Machine-learning estimates for known or invented materials (not simulated directly)

formula, space group, system, theory, result
spinel HgAl2S4, -, temperature: 300, ML-r2SCAN, "isotopically pure average lattice thermal conductivity at 300 K (r2SCAN, BTE) 3.3 W/m-K"
BaZn2Si2O7, Cmcm, 300 K, ML-r2SCAN, phonon thermal conductivity of the isotopically pure crystal 2.80 W/m-K
La2Y2O5(O2), C2/m, temperature: 300, ML-r2SCAN, "isotopically pure average lattice thermal conductivity at 300 K (r2SCAN, BTE) 5.8 W/m-K"
Rb2SnP2, Ibam, -, ML-r2SCAN+rVV10, "isotopically pure average lattice thermal conductivity at 300 K (r2SCAN, BTE) 1.15 W/m-K"
Rb4Au6Te5, P31m, 300 K, ML-r2SCAN+rVV10, phonon thermal conductivity of the isotopically pure crystal 0.279 W/m-K
ZnAl2S4, Cccm, 300 K, ML-r2SCAN+rVV10, phonon thermal conductivity of the isotopically pure crystal 9.1 W/m-K
Rb2FeTiO4, I-4, 300 K, ML-r2SCAN+U, phonon thermal conductivity of the isotopically pure crystal 1.52 W/m-K
LuY(PO4)2, I-4m2, temperature: 300, ML-r2SCAN, "isotopically pure average lattice thermal conductivity at 300 K (r2SCAN, BTE) 11.5 W/m-K"